Q: What does ML-r2SCAN+rVV10 give for amorphous Hf46Al37Mg17 oxide (remark: a learned potential made the glass)?
A: The density is 6.7 g/cm³.

Task: estimate the ML-r2SCAN+rVV10 with HSE06 band edges result for cubic RuAl(110)/cubic CdS(100) (remark: this method failed a lab check).
Answer: electron barrier 0.6 eV

Q: What does ML-r2SCAN with HSE06's shift give for amorphous Ta67Cu33 oxide (remark: a learned potential made the glass; this method failed a lab check)?
A: The estimated Tauc gap is 4.3 eV.

Task: estimate the ML-r2SCAN+rVV10 with HSE06 band edges result for a cubic CuCl(110)/cubic Ge(100) heterostructure, fit 2.
Answer: valence offset (film less substrate) -1.1 eV

Task: estimate the ML-HSE06+D3 result for ordered CdSb0.5As0.5 (Pca21, no. 29).
Answer: estimated band gap 0.5 eV

Task: estimate the ML-r2SCAN result for Ca6Ge5Pd (Immm, no. 71).
Answer: plasma frequency 3.9 eV

Task: estimate the ML-HSE06 + SOC result for the AlAsSb (25% Sb)/In0.75Al0.25As0.0625P0.9375 interface (substrate: GaAs(001)) (remark: this method failed a lab check).
Answer: electron barrier from the first layer into the second 0.1 eV

Q: What does ML-r2SCAN+rVV10 with HSE06 band edges give for the VN(100)/1L HfS2 contact (remark: this method failed a lab check)?
A: The electron barrier is 0.3 eV.

Task: estimate the ML-r2SCAN+U result for the BiO3 (10-10) surface (P63/m, no. 176).
Answer: ionization energy 7.4 eV

Task: estimate the ML-r2SCAN result for the B4Li3Zn2 (112) surface (P4/mmm, no. 123).
Answer: work function 3.3 eV

Q: What does ML-r2SCAN with HSE06's shift give for amorphous Si38Sb11Te51 (remark: a learned potential made the glass; this method failed a lab check)?
A: The estimated Tauc gap is 1.0 eV.

Task: estimate the ML-HSE06 result for the (11-1) surface of C8H8N2Br2 (C2/m) (from the bulk band edges).
Answer: ionization energy 6.5 eV

Task: estimate the ML-HSE06 + SOC result for the GeSn (6.25% Sn)/ZnSSe (56.25% Se) interface (substrate: GaAs(001)) (remark: this method failed a lab check).
Answer: hole barrier from the first layer into the second 1.8 eV

Task: estimate the ML-r2SCAN result for Ag3HgO4V (R3m, no. 160).
Answer: estimated band gap 1.4 eV

Q: What does ML-HSE06 + SOC give for the SiGe (65.625% Ge)/SiGe (6.25% Ge) interface (substrate: In0.5625Al0.4375P(110)) (remark: this method failed a lab check)?
A: The hole barrier from the first layer into the second is 0.4 eV.

Task: estimate the ML-r2SCAN and HSE06 result for TiNb(PO4)2 (C2/m).
Answer: electronic permittivity 3.4

Q: What does ML-r2SCAN+rVV10 give for amorphous (Ta2O5)0.446(Bi2O3)0.339(HfO2)0.214 (remark: a learned potential made the glass)?
A: The density is 8.4 g/cm³.

Q: What does ML-r2SCAN give for the Br impurity in Cu at T = 700 K?
A: The free energy of segregation to grain boundaries is -1.1 eV.

Task: estimate the ML-r2SCAN result for an amorphous SiO2/HfO2 gate stack with 50% Sc–50% Nb oxide dipole layer (remark: a learned potential made the glass; this method failed a lab check; the HfO2 is largely crystalline).
Answer: threshold shift -0.11 V

Task: estimate the ML-r2SCAN result for Ga3MgPr (Cmcm, no. 63).
Answer: phonon-limited resistivity at 300 K 35 μΩ cm

Q: What does ML-r2SCAN+rVV10 give for BiBr6Cs2Tl (P21/c, no. 14)?
A: The hole mass is 0.31 m_e.

Q: What does ML-r2SCAN give for Ca3(AlH4)3(AlO3) (Cmc21)?
A: The static dielectric constant is 10.

Task: estimate the ML-HSE06 result for Ca2ClN (R-3m, no. 166).
Answer: estimated band gap 3.4 eV

Q: What does ML-r2SCAN, quasi-harmonic to first order give for Cu2Gd2Tl (P4/mbm, no. 127)?
A: The mean linear thermal expansion at 300 K by r2SCAN is 15 10⁻⁶/K.